Estimated by a model fitted to DFT

With surrogate HSE06, we obtain for a Nb atom occupying a Hf site paired with an O atom occupying a Hf site in monoclinic HfO2 (remark: shallow levels aren't counted) a position of the +2/+1 level above the VBM of 1.15 eV.